Learned estimates of DFT results for known or invented materials:

| formula | space group | system | functional | defect formation energy [eV] |
|---|---|---|---|---|
| CuRhTh | Cmcm | Va(Th)[0] center, thorium-rich environment | ML-r2SCAN meta-GGA | 3.5 |
| VLaTe | P4/nmm | Va(La)[0] center, lanthanum-rich environment | ML-r2SCAN+rVV10 | 2.5 |